Estimates for ideal, clean interfaces

formula	method	remark	result
cubic Al(100)/trigonal BaMg2P2(0001) junction	ML-estimated r2SCAN+rVV10	this method failed a lab check: work of separation	work of separation per unit area 0.87 J/m²
orthorhombic HfSi(210)/cubic LaNi2(100) junction	ML-estimated r2SCAN+rVV10	-	work of separation per unit area 3.04 J/m²
cubic NdZn(111)/rhombohedral RbTbS2(10-14) junction	ML-estimated r2SCAN+rVV10	this method failed a lab check: work of separation	work of separation per unit area 1.31 J/m²
cubic HoTe(100)/monoclinic Gd3BiO3(100) junction	ML-estimated r2SCAN+rVV10	this method failed a lab check: work of separation	work of separation per unit area 1.05 J/m²
monoclinic ZrTe3(001)/rhombohedral BaGeF6(01-12) junction	ML-estimated r2SCAN+rVV10	this method failed a lab check: work of separation	work of separation per unit area 0.28 J/m²
hexagonal Os(0001)/cubic BaF2(111) junction	ML-estimated r2SCAN+rVV10	this method failed a lab check: work of separation	work of separation per unit area 0.7 J/m²
W(110) [Im-3m]/cubic NiMnSb(111) junction	ML-estimated r2SCAN+rVV10	-	work of separation per unit area 3.97 J/m²
Mg(0001)/LiNbO3(11−20) interface	ML-estimated r2SCAN+rVV10	this method failed a lab check: a work of adhesion's change between two substrates	interface separation energy 1.14 J/m²
rhombohedral B13C2(01-15)/tetragonal PbClF(001) junction	ML-estimated r2SCAN+rVV10	this method failed a lab check: work of separation	work of separation per unit area 0.85 J/m²
tetragonal Zr9S2(001)/tetragonal AuI(001) junction	ML-estimated r2SCAN+rVV10	this method failed a lab check: work of separation	work of separation per unit area 1.76 J/m²
rhombohedral Ni3C(11-23)/trigonal AgScSe2(10-14) junction	ML-estimated r2SCAN+rVV10	this method failed a lab check: work of separation	work of separation per unit area 1.84 J/m²
tetragonal CsN3(100)/trigonal Pr2O3(0001) junction	ML-estimated r2SCAN+rVV10	-	work of separation per unit area 0.74 J/m²
orthorhombic CaZrO3(001)/cubic HgF2(110) junction	ML-estimated r2SCAN+rVV10	-	work of separation per unit area 2.12 J/m²
cubic YPd3(100)/cubic ZnSe(110) junction	ML-estimated r2SCAN+rVV10	this method failed a lab check: work of separation	work of separation per unit area 1.5 J/m²
Fm-3m ScB12(111) on Pnnm RuP2(010)	ML-estimated r2SCAN+rVV10	this method failed a lab check: work of separation	work of separation per unit area 3.14 J/m²
hexagonal PtSn(10-11)/cubic HfN(100) junction	ML-estimated r2SCAN+rVV10	-	work of separation per unit area 2.58 J/m²
cubic ScPtSb(110)/cubic ZnS(110) junction	ML-estimated r2SCAN+rVV10	-	work of separation per unit area 0.91 J/m²
cubic TmAu(110)/orthorhombic Ti9Se2(100) junction	ML-estimated r2SCAN+rVV10	-	work of separation per unit area 2.8 J/m²
cubic TmIn3(110)/hexagonal YSi2(10-11) junction	ML-estimated r2SCAN+rVV10	-	work of separation per unit area 1.59 J/m²
hexagonal WC(10-10)/cubic AgBr(110) junction	ML-estimated r2SCAN+rVV10	this method failed a lab check: work of separation	work of separation per unit area 1.02 J/m²
hexagonal WSe2(0001)/tetragonal BaWO4(101) junction	ML-estimated r2SCAN+rVV10	-	work of separation per unit area 0.28 J/m²
cubic Ag(110)/tetragonal AuBr(001) junction	ML-estimated r2SCAN+rVV10	this method failed a lab check: work of separation	work of separation per unit area 0.59 J/m²
orthorhombic BaAg2(112)/monoclinic BaBiO3(111) junction	ML-estimated r2SCAN+rVV10	this method failed a lab check: work of separation	work of separation per unit area 2.01 J/m²
P-3m1 BaMg2P2(0001) on Fm-3m Cs2PtCl6(111)	ML-estimated r2SCAN+rVV10	-	work of separation per unit area 0.66 J/m²